Predictions of a model fitted to DFT for materials that may not exist (not calculations)

[ML-r2SCAN+rVV10] K₃SiSb₂PtS₉ (space group P2/c), absolute temperature 300 K: phonon thermal conductivity parallel to c = 0.67 W/m·K
[ML-r2SCAN+U] Mn₃Zn₂O₈ (space group Pmn2₁), absolute temperature 300 K: phonon thermal conductivity parallel to c = 10.4 W/m·K